Output of a DFT surrogate for real and hypothetical materials.

Q: What does ML-r²SCAN give for BaZn2BiClO4 (Cmc2_1)?
A: The formation energy is -1.87 eV/atom.